Machine-learning estimates for known or invented materials (not first-principles results):

C11H15BO3 (P-1) was studied in ML-r2SCAN+rVV10, where its hole mass equals 7.9 m₀.

Li₂UF₆ (P3̄1m) was studied in ML-r2SCAN+U, where its hole mass equals 30.5 m₀.

Ag3TeF (R3) was studied in ML-r²SCAN, where its hole mass equals 0.78 m₀.

Within ML-r2SCAN+rVV10, Cs₂HfS₃ (P1̄) is found to have a hole mass of 2.93 m₀.

Within ML-r²SCAN, BiTiTaO₆ (P3̄1c) is found to have a hole mass of 0.52 m₀.

Within ML-HSE06 with spin-orbit coupling where it matters, averaged at 300 K, over all directions, Cu₂MnTeS₂ (Imm2) is found to have a HSE06 mean hole effective mass m_h* of 0.75 m₀.

Within ML-r2SCAN+rVV10, RbIn₃Br₆ (P2₁/c) is found to have a hole mass of 3.3 m₀.

Within ML-r2SCAN+U+rVV10, CsRbFe₄AgCl₁₄ (P1) is found to have a hole mass of 18.9 m₀.

Within ML-r2SCAN+rVV10, Tl2PbBr8 (C2/m) is found to have a hole mass of 2.13 m₀.

Ca₄CoNiMo₂O₁₂ (Fd3̄m) was studied in ML-r2SCAN+U, where its hole mass equals 3.23 m₀.

CsAuI₂Br (I4/mmm) was studied in ML-r2SCAN+rVV10, where its hole mass equals 0.168 m₀.

Within ML-r2SCAN+rVV10, Rb2LiBaBr5 (Cmc21) is found to have a hole mass of 4.9 m₀.

Within ML-r2SCAN+rVV10, C₁₆H₁₇IPt₂O₃ (P6₃/m) is found to have a hole mass of 5.6 m₀.

BaMn(PO4)2 (C2/m) was studied in ML-r2SCAN+U, where its hole mass equals 3.21 m₀.

Sr₅PbS₆ (C2/m) was studied in ML-r2SCAN+rVV10, where its hole mass equals 2.28 m₀.

SrLaReN₄ (P2₁/m) was studied in ML-r²SCAN, where its hole mass equals 4.0 m₀.

K3LiU3Se8 (R-3m) was studied in ML-r²SCAN, where its hole mass equals 5.8 m₀.

Li3NaCdCl6 (R-3c) was studied in ML-r2SCAN+U+rVV10, where its hole mass equals 2.92 m₀.

ordered CsGdSe₁.₅S₀.₅ (P3m1) (carriers: holes) was studied in ML-HSE06 with spin-orbit coupling where it matters, averaged at 300 K, over all directions, where its HSE06 mean hole effective mass m_h* equals 0.95 m₀.

Within ML-r2SCAN+rVV10, without spin-orbit coupling, averaged at 300 K, over all directions, Ca3Pb4Te7 (R3) is found to have a ⟨m_h*⟩ of 0.61 m₀.

NaGe3P3 (Pmc21) was studied in ML-r2SCAN+rVV10, where its hole mass equals 0.90 m₀.

Within ML-r²SCAN, V₉O₂₁(PO₄) (I4̄) is found to have a hole mass of 4.0 m₀.

Rb₆Mg₄Zn₃Hg₂Te₁₂ (I4₁/a) was studied in ML-r2SCAN+rVV10, averaged at 300 K, where its ⟨m_h*⟩ equals 1.42 m₀.

BaCaNdBiO6 (P-1) was studied in ML-r²SCAN, where its hole mass equals 4.0 m₀.